Machine-learned estimates follow: all values approximate what the named method would give, and none is a calculation or measurement. Some random noise has been added.

Applied to C-ended W2C(110) (ζ-Fe2N structure) coated with Mo(110), with 3/4 ML of Cl at the boundary (remark: this method has passed no lab check, and failed one on pairs that react), surrogate r2SCAN+rVV10 gives the separation energy per unit area (after relaxation, impurity kept on the side that minimizes the energy) as 1.06 J/m2.
Note on one Cd atom in place of a host Ga atom next to the Br-on-O substitution in β-Ga2O3 (remark: all defects neutral): binding energy with surrogate HSE06 is 3.7 eV.
Method: surrogate r2SCAN; property: relaxed adhesion energy (work per area to split the interface, minimized over which surface keeps the impurity); structure: W(110) on rock salt-type TiC(110) with a sheet density of 1.4e15 H atoms per cm² between them (remark: not checked against measurements); value: 2.5 J/m2.
Surrogate HSE06 predicts the pair stabilization energy (energy saved by combining two neutral defects into a neutral complex) for a single Ru atom replacing Ga next to one O atom in an interstitial position in GaSb (F-43m) to be 0.6 eV.
Surrogate HSE06 predicts the trapping energy (energy released when the neutral cluster binds one more neutral interstitial) for Zn at an interstitial site attached to the Sn4V cluster in silicon to be 2.0 eV.
Surrogate HSE06 | Sc2O3 (Ia-3) containing a vacant O site and the Hf_i defect as nearest neighbours | neutral-pair binding energy | 1.20 eV
For a system consisting of Te on the O sublattice and the Se_O substitutional defect in adjacent positions in the Al2O3 (R-3c) lattice, the surrogate HSE06 neutral-state binding energy is about -0.24 eV.
For the Rh(111)/MnP-type PtSi(011) interface after the addition of B at a dose of 1.9e14 cm^-2 (remark: not checked against measurements), surrogate r2SCAN gives the relaxed work of separation as 3.1 J/m².
For the interfacial work of separation (both surfaces relaxed, impurity retained by the one that binds it more strongly) for Rh(111) deposited over Cl at a dose of 5.8e14 cm^-2 on monazite-type LaPO4(010) (remark: this method failed a lab check: a work of adhesion's change between two substrates), the surrogate r2SCAN+rVV10 value is about 0.46 J/m².
In the surrogate r2SCAN+rVV10 description of the Rh(111)/FeB-type TiSi(110) stack with N at an areal density of 12.6 nm^-2 between the layers (remark: this method has passed no lab check, and failed one on pairs that react), the work of separation after relaxation is 3.1 J/m2.
Surrogate HSE06 puts the pair binding strength (energy by which the neutral pair lies below its separate neutral constituents) for silicon containing a single B atom replacing Si and Ag on the Si sublattice as nearest neighbours at 0.6 eV.
The surrogate r2SCAN number for the work of separation after relaxation of Ta(110) on MgO(110) (rock salt structure) with H impurities at 4.6e14 cm⁻² trapped beneath the film (remark: not checked against measurements) is about 1.6 J/m².
In the case of an overlayer of Cu3Au(111) on Al-ended Ti2AlN(0001) (211 MAX structure) with an amount of Ti equivalent to 2/3 ML at the buried interface (remark: not checked against measurements), the relaxed work of separation (impurity left on the energetically preferred surface) from surrogate r2SCAN is 3.32 J/m².
The predicted binding energy of the added interstitial for interstitial N held at the dopant-decorated vacancy Se3V in germanium (remark: all defects neutral), using surrogate HSE06, is 1.5 eV.
Our surrogate r2SCAN estimate of the relaxed separation work for a film of CuAu(101) on Zr-ended ZrB2(0001) (aluminium diboride structure) with 11.5 atoms of N per square nanometre at the interface (remark: not checked against measurements) is about 1.20 J/m2.
Going by surrogate r2SCAN, the relaxed separation energy per unit area for Cu(001) on TiSi-ended Ti5Si3(0001) (Mn5Si3 structure) with 6.3 atoms/nm² of H between them (remark: not checked against measurements) should be 2.2 J/m2.
For reference, the surrogate HSE06 defect-pair binding energy for the Au interstitial next to a single Pt atom replacing Ge in Ge (Fd-3m) (remark: all defects neutral) is about 0.9 eV.
